Estimates for ideal, clean interfaces

ML-predicted r2SCAN+rVV10 run on Fd-3m LuRh2(100) on P-62m TaN(10-11) finished: work of separation = 3.43 J m-2